A machine-learned model estimated all of the following values to approximate the stated functional; they are not calculations or measurements. Some random noise has been added.

The ML-hybrid DFT (HSE06) value of the binding energy (positive if they attract) (between neutral defects) for the lithium-copper pair (Li_Ge–Cu_Ge) in zincblende SiGe (long-range-ordered alloy) is 1.06 eV.
As for a complex of an interstitial Li atom and Nb substituting for Si in zincblende Si₀.₅Ge₀.₅ (alloy with ordered site occupancy), the complex binding energy for neutral defects (positive = bound) with ML-hybrid DFT (HSE06) comes out at 0.7 eV.
At the ML-hybrid DFT (HSE06) level, the capture energy (drop in energy on adding one neutral interstitial to the neutral cluster) for diamond cubic elemental silicon (Fd-3m) containing the Fe_i defect attached to the dopant-decorated vacancy As3V is about 2.38 eV.
We consider Br on Ge's site next to Co on Ge's site in diamond-cubic Ge (Fd-3m), for which the ML-hybrid DFT (HSE06) binding energy (positive if bound) for neutral pair from neutral constituents is 1.5 eV.
Density functional theory with ML-hybrid DFT (HSE06) puts the total binding energy for the P3V cluster in germanium (remark: all defects neutral) at 4.0 eV.
[ML-hybrid DFT (HSE06)] The overall cluster binding energy (all species neutral, positive when more stable than the fully separated parts) for the vacancy-dopant cluster N3GaV in diamond-cubic Ge (Fd-3m) is 5.43 eV.
Density functional theory with ML-hybrid DFT (HSE06) puts the binding energy E_b (neutral defects, positive if bound) for Ni on Si's site next to interstitial Fe in zinc-blende SiGe (F-43m, an ordered alloy) at about 1.30 eV.
What does ML-hybrid DFT (HSE06) give for the binding energy (positive if they attract) (between neutral defects) of the (Al_i–Ta_Si) defect complex in zinc-blende SiGe (ordered alloy)? 1.5 eV.
Note on a pair made of a Co interstitial defect and a vanadium interstitial defect in elemental silicon (Si): E_bind (energy released on pairing) for neutral defects with ML-hybrid DFT (HSE06) is about 1.2 eV.
The interstitial trapping energy (energy before capture minus energy after, neutral charge states throughout) that ML-hybrid DFT (HSE06) assigns to the complex formed when the Na_i defect joins the dopant-decorated vacancy P3V in α-Ge is 2.1 eV.
Within ML-hybrid DFT (HSE06), the binding energy E_b (isolated defects minus complex) for neutral pair from neutral constituents for Sn_Si-Hf_Si in silicon comes to 0.28 eV.
ML-hybrid DFT (HSE06) trap binding energy (last interstitial only, all species neutral, positive if trapped) for diamond cubic Si (Fd-3m) containing an extra Cr atom between lattice sites attached to the dopant-decorated vacancy Al2V: 2.7 eV.
As for a pair made of Se on the Si site and Zn on the Ge site (Se(Si)–Zn(Ge)) in zinc-blende Si₀.₅Ge₀.₅ (compositionally ordered alloy), the complex binding energy (neutral defects, energy released on pairing) with ML-hybrid DFT (HSE06) comes out at about 2.33 eV.
